Estimates, from a fitted model

Columns: ML-estimated refractive index n; ML-estimated average atomic volume [Å³/atom]; ML-estimated formation enthalpy [eV atom⁻¹]
Ba2ScO3FeP 2.89 17.6 -2.59
Nb0.7Ta0.3BO4 2.26 9.0 -2.89
Ba3Fe2P4O16 1.75 13.8 -2.77
Cs2TeO4 1.63 23 -1.65
KAlSe4O12 1.75 14.8 -1.37
DyCaAsO (P4/nmm, tetragonal) 2.91 20 -2.55
Yb2HgCN2Cl3 2.02 20 -1.48
YSbO4 1.93 12.6 -2.70
thallium silver oxide Tl2Ag4O3 2.86 18.3 -0.37
thallium tungsten fluoride Tl2WF6 1.73 17.3 -2.32
BaCuF3 1.68 15.3 -3.02
NbAg6P3O 3.48 16.9 -0.31
MnBi4Pd4RuO18 2.89 12.8 -1.03
rubidium gallium fluoride Rb3Ga2F9 1.43 15.7 -3.07
sodium titanium chromium oxide NaTi2Cr5O12 2.36 10.6 -2.61
sodium titanium oxide Na2TiO3 1.80 13.0 -2.68
AlGaSe3 2.53 25 -0.99
RbH(CN)2 1.41 19.4 -0.12
Ba3Ge3Ga2O12 1.76 15.5 -2.55
YEuH2O2 2.29 13.3 -2.35
Eu0.9Ba0.1O (Fm-3m) 2.08 17.5 -3.13
Rb2TiF6 1.46 16.4 -3.44
Rb2Ca(CO3)2 1.59 14.8 -2.23
Gd3Bi(CrO3)4 (Pnma, orthorhombic) 2.35 11.6 -2.82
Zn0.986Te0.604Ge0.151Sb0.259 3.29 27 -0.39
FH4O4P 1.44 9.9 -1.64
K2SnCl4.8F1.2 1.60 26 -1.91
Hf0.5Y0.5O1.9 1.99 12.9 -3.86
Ba8Cl15O3P 1.70 28 -2.81
Sr2PClO4 1.66 16.0 -3.19
CsTbBr4 1.77 37 -2.21
ClGaO4 1.62 14.5 -0.67